{"compound": "CInTa2(0001) surface", "space_group": "P6_3/mmc, no. 194", "method": "ML-RPBE", "DFT (RPBE) adsorption energy for C* [eV]": 1.03}
{"compound": "O8SnThTi2(1 1 0) surface", "space_group": "P-1, no. 2", "method": "an ML model of the study of adsorption in HSE06+D4 (starting from r2SCAN's structures)", "HSE06-D4 adsorption energy of CO [eV]": -0.57}
{"compound": "Sr2MnIrO6", "space_group": "P-1", "system": "(-111) surface", "method": "ML-RPBE", "DFT (RPBE) adsorption energy for O* [eV]": 0.95}
{"compound": "AlC4Ti3(1 1 1) surface", "space_group": "Pm-3m, no. 221", "method": "ML-RPBE", "DFT (RPBE) adsorption energy for O* [eV]": -1.11}
{"compound": "MnSeTe(0001) surface", "space_group": "P3m1, no. 156", "method": "an ML model of the study of adsorption in HSE06+D4 (starting from r2SCAN's structures)", "HSE06+D4 adsorption energy of sulfur [eV]": 0.92}
{"compound": "N9Ni2Si26(01-11) surface", "space_group": "P-3m1, no. 164", "method": "ML-BEEF-vdW, on RPBE's structures", "BEEF-vdW hydrogen adsorption energy E_ads [eV]": -0.71}
{"compound": "Mg3Ni2Y2(0 0 1) surface", "space_group": "C2/m, no. 12", "method": "an ML model of the study of adsorption in HSE06+D4 (starting from r2SCAN's structures)", "HSE06-D4 adsorption energy of CO [eV]": -1.79}
{"compound": "Ga2Sc6SiZr3(1 3 0) surface", "space_group": "Cmcm, no. 63", "method": "ML-RPBE", "DFT (RPBE) adsorption energy for N* [eV]": -3.11}